Estimates, from a fitted model

Columns: ML-estimated band-gap energy [eV]; ML-estimated formation enthalpy per atom [eV/atom]
LiFe0.94Ti0.06O2 2.12 -2.02
La3FeAsS7 1.40 -1.73
Ti$_{2}$BaS$_{2}$Se$_{2}$ 0.53 -1.76
KRh$_{2}$S$_{0.71}$Te$_{3.29}$ 0.47 -0.59
Bi$_{0.03}$Sb$_{1.97}$Se$_{3}$ 1.09 -0.25
MoP$_{2}$O$_{6}$ 3.18 -2.21
MoSe1.7Te0.3 1.45 -0.69
AuSb$_{2}$S$_{3.4}$O$_{0.6}$Cl 1.70 -0.40
CaMnH$_{9}$ 2.84 -0.15
BaSc$_{2}$Se$_{4}$ 1.74 -2.07
KZn2InS4 3.07 -1.06
LaBTe$_{3}$ 1.12 -0.83
Ba$_{3}$H$_{10}$K$_{2}$Zn 3.72 -0.48
Ta3SeBr7 0.94 -1.06
RbCuPtS$_{3}$ 1.35 -0.65
SrBiSe$_{3}$ 0.71 -1.07
Bi2Te2.03Se0.97 0.25 -0.20
SrP$_{2}$TeO$_{8}$ 4.58 -2.40
Tl$_{2}$ZnSn$_{0.75}$Si$_{0.25}$S$_{4}$ 2.10 -0.61
MgAlB$_{0.7}$Y$_{0.3}$O$_{4}$ 7.22 -3.29
Be$_{3}$Si$_{6}$Rh$_{2}$O$_{18}$ 3.52 -2.73
CuHg$_{2}$GaS$_{4}$ 1.10 -0.46
Eu$_{0.8}$Sr$_{0.2}$Lu$_{2}$S$_{4}$ 1.92 -2.35
GaN$_{0.9999}$C$_{0.0001}$ (space group F$\bar{4}$3m) 3.26 -0.72
KMnC3O0.5N2.5 2.95 -0.28
Na2ZnO2 (space group Ibam) 3.45 -1.65
NaSmO2 5.39 -3.03
CeCaEuSe3 1.79 -2.24
Rb2DyInTe4 1.77 -1.15
SnGa$_{2}$PbSe$_{6}$ 1.69 -0.59
Al0.95Fe0.05N 4.49 -1.60
CaY$_{2}$ZnO$_{5}$ 4.82 -3.31